Surrogate-model predictions

According to ML-predicted HSE06, Ca migration by the interstitial mechanism in SiC [F-43m] (3C, charge +2) has a migration barrier of 2.32 eV.

According to estimated HSE06, the O_{i}–Zn_{Si} complex in quartz (silicon(IV) oxide) [P3221, no. 154] (remark: shallow levels aren't counted) has a transition level ε(2+/+) measured from the VBM of 0.17 eV.

At the surrogate HSE06 level, the F_{i}–Y_{Ga} complex in zincblende gallium monophosphide [F-43m, no. 216] (remark: shallow levels aren't counted) shows a transition level ε(+/-) measured from the VBM of 0.37 eV.

At the surrogate HSE06 level, the Al_{i}–P_{Al} complex in wurtzite aluminium nitride shows a pairing energy (P_{Al}[0] + Al_{i}[+] -> (P_{Al}–Al_{i})[+], > 0 is attractive) of 3.51 eV.